Surrogate-model predictions

## wurtzite AlN, As on N's site next to Ti on Al's site
ML-HSE06 results
reaction energy gain for As_N(0) + Ti_Al(+1) → As_N–Ti_Al(+1): 0.47 eV

## cubic BAs, single Sb atom replacing B adjacent to an extra Na atom between lattice sites
ML-estimated HSE06 results
reaction energy gain for Sb_B(+2) + Na_i(+1) → Sb_B–Na_i(+3): -0.83 eV